Surrogate-model predictions for possibly hypothetical materials

Calculations on NbV$_2$GaSnB in No. 2 with ML-r²SCAN yield a compression modulus of 141 GPa.